| formula | space group | functional | index of refraction at 589 nm |
|---|---|---|---|
| Ba₃V₂Se₃O₄ | P1̄ | ML-r2SCAN+rVV10 shifted to the HSE06 gap | 2.5 |
| C₆H₁₅S₃OAs₂ | P3̄ | ML-r2SCAN+rVV10 shifted to the HSE06 gap | 2.0 |
| K3BiSb6Se12 | Cm | ML-r2SCAN+rVV10 shifted to the HSE06 gap | 4.5 |
| Al₂CaTeO₆ | Fm3̄m | ML-r2SCAN shifted to the HSE06 gap | 2.1 |
| C₂₀H₁₈N₄O₄ | P1̄ | ML-r2SCAN+rVV10 shifted to the HSE06 gap | 1.9 |
| RbEuPS₄ | P2₁/m | ML-r2SCAN shifted to the HSE06 gap | 2.2 |
| Na₂PbMgO₄ | P2/m | ML-r2SCAN shifted to the HSE06 gap | 2.0 |
| RbCeNiS₃ | Cmcm | ML-r2SCAN shifted to the HSE06 gap | 2.8 |
| DyFeIrO₆ | P3̄1c | ML-r2SCAN+U shifted to the HSE06 gap | 3.5 |
| Hg₂CdTe₃ | Cc | ML-r2SCAN shifted to the HSE06 gap | 3.5 |
| Ag2Sb2B2P4O16(OH)2 | P21/c | ML-r2SCAN shifted to the HSE06 gap | 1.7 |
| RbLaCrFe₂O₈ | P3̄1c | ML-r2SCAN+U shifted to the HSE06 gap | 2.3 |
| SrBi₃AuS₆ | Pmc2₁ | ML-r2SCAN shifted to the HSE06 gap | 3.7 |
| Ag₃AcSb₂S₆ | P1̄ | ML-r2SCAN shifted to the HSE06 gap | 3.1 |
| Cs₇O₂Br₃ | I4/mmm | ML-r2SCAN+rVV10 shifted to the HSE06 gap | 1.8 |
| C₁₂H₁₄BiBr₅N₂ | P2₁ | ML-r2SCAN+rVV10 shifted to the HSE06 gap | 2.2 |